Machine-learning estimates, not calculations

Task: estimate the estimated r²SCAN+rVV10 result for P63/mmc Ti(0001) on P63mc InN(10-10) (remark: this method failed a lab check: work of separation).
Answer: interface separation energy 4.11 J/m²

Q: What does estimated r²SCAN+rVV10 give for cubic LaPt$_2$ (111) grown on hexagonal Pd$_2$Ge (11$\bar{2}$1)?
A: The interface separation energy is 2.77 J/m².

Task: estimate the estimated r²SCAN+rVV10 result for orthorhombic PtSi (100) grown on L10 NbIr (101).
Answer: interface separation energy 3.73 J/m²

Q: What does estimated r²SCAN+rVV10 give for P-3m1 Sc2C(0001) on R-3 ZnTiO3(10-14) (remark: this method failed a lab check: work of separation)?
A: The interface separation energy is 2.96 J/m².

Task: estimate the estimated r²SCAN+rVV10 result for hexagonal BeO (0001)B grown on rhombohedral MgB$_9$N (0001).
Answer: interface separation energy 2.04 J/m²

Q: What does estimated r²SCAN+rVV10 give for TiO$_2$ (110) [P4$_2$/mnm] grown on rhombohedral RbLaO$_2$ (0001)?
A: The interface separation energy is 0.45 J/m².

Q: What does estimated r²SCAN+rVV10 give for Ag (001) on B-type pentoxide-type Nb$_2$O$_5$ (100) (remark: this method failed a lab check: a work of adhesion's change between two substrates)?
A: The work of interfacial separation per unit area is 0.87 J/m².

Task: estimate the estimated r²SCAN+rVV10 result for PbFCl-type CaHBr (001) grown on tetragonal Ga$_2$AsP (100) [zincblende (110)].
Answer: interface separation energy 0.24 J/m²

Task: estimate the estimated r²SCAN+rVV10 result for orthorhombic PtGe$_2$ (010) grown on α-BiNbO$_4$ (010) (remark: this method failed a lab check: work of separation).
Answer: interface separation energy 0.83 J/m²

Q: What does estimated r²SCAN+rVV10 give for tetragonal HfO$_2$ (001) grown on SiO$_2$ (110) [I$\bar{4}$2d]?
A: The interface separation energy is 2.72 J/m².

Task: estimate the estimated r²SCAN+rVV10 result for fcc Pb (111) grown on CaCu5-type YCo$_5$ (10$\bar{1}$0).
Answer: interface separation energy 2.6 J/m²

Task: estimate the estimated r²SCAN+rVV10 result for trigonal Ta$_2$C (01$\bar{1}$1) grown on orthorhombic PdSe$_2$ (001) (remark: this method failed a lab check: work of separation).
Answer: interface separation energy 2.1 J/m²